Estimates from a network trained on simulations.

Q: What does ML-r²SCAN give for Sr2LaSb3O11 [Pn-3]?
A: The ΔEf is -2.38 eV/atom.

Task: estimate the ML-r2SCAN+rVV10 result for La(001) on a TiSi-terminated Ti5Si3(10−11) substrate (remark: this method failed a lab check).
Answer: work of separation 2.55 J/m²